Crystal & Space group & Method & Remark & Highest-frequency Γ mode without LO–TO splitting [1/cm] \\
\hline
BaPS$_3$ & P2$_1$/c, no. 14 & ML-r2SCAN+rVV10 & without LO-TO splitting & 611 \\
BaCaP$_3$ & P1, no. 1 & ML-r2SCAN+rVV10 & without LO-TO splitting & 441 \\
Ge$_2$IrO$_{12}$PtSi$_2$ & Pc, no. 7 & ML-DFT-r2SCAN & without LO-TO splitting & 891 \\
La3AuSnS7 & P63 & ML-DFT-r2SCAN & without LO-TO splitting & 383 \\